Surrogate-model predictions

According to surrogate r2SCAN+rVV10, Rh (111)/PtSi (111) (MnP type) (remark: this method has passed no lab check, and failed one on pairs that react) has a W_sep of 3.84 J/m2.

At the surrogate r2SCAN+rVV10 level, hexagonal Ru (10-11) deposited on tetragonal HfO2 (100) (remark: this method failed a lab check: work of separation) shows a W_sep of 1.71 J/m2.

At the surrogate r2SCAN+rVV10 level, tetragonal TiGa3 (112) deposited on tetragonal WO3 (001) (remark: this method failed a lab check: work of separation) shows a W_sep of 1.42 J/m2.

According to surrogate r2SCAN+rVV10, fcc Cu (110) deposited on anti-ThCr2Si2-type Gd2BiO2 (101) has a W_sep of 1.59 J/m2.

According to surrogate r2SCAN+rVV10, orthorhombic LaAsTe (101) deposited on cubic CsF (100) has a W_sep of 0.61 J/m2.

According to surrogate r2SCAN+rVV10, chalcopyrite AgGaTe2 (101) deposited on cubic ScAuSn (110) has a W_sep of 1.39 J/m2.

According to surrogate r2SCAN+rVV10, tetragonal Hf5Te4 (110) deposited on monoclinic NbAs2 (001) has a W_sep of 1.66 J/m2.

According to surrogate r2SCAN+rVV10, half-Heusler ZrCoBi (110) deposited on rhombohedral RbNdS2 (10-14) has a W_sep of 0.88 J/m2.

According to surrogate r2SCAN+rVV10, fcc Ag (111) deposited on tetragonal MnO2 (100) (remark: this method failed a lab check: work of separation) has a W_sep of 1.22 J/m2.

According to surrogate r2SCAN+rVV10, tetragonal WSi2 (001) deposited on cubic TmMg (100) has a W_sep of 3.76 J/m2.

At the surrogate r2SCAN+rVV10 level, Ca (001)/TaB (101) (CrB type) (remark: this method has passed no lab check, and failed one on pairs that react) shows a W_sep of 2.25 J/m2.

According to surrogate r2SCAN+rVV10, Cmcm Fe3Al2Si4(001) on I4/mmm NbGa3(101) has a W_sep of 3.21 J/m2.

According to surrogate r2SCAN+rVV10, orthorhombic NaAlF4 (010) deposited on orthorhombic BaI2 (101) has a W_sep of 0.29 J/m2.

At the surrogate r2SCAN+rVV10 level, cubic HfRu (100) deposited on orthorhombic Ca3AsN (100) (remark: this method failed a lab check: work of separation) shows a W_sep of 1.78 J/m2.

At the surrogate r2SCAN+rVV10 level, cubic ScPt3 (111) deposited on fcc Rh (100) shows a W_sep of 4.34 J/m2.

According to surrogate r2SCAN+rVV10, tetragonal HfSiS (001) deposited on orthorhombic Pd7Se4 (010) has a W_sep of 1.11 J/m2.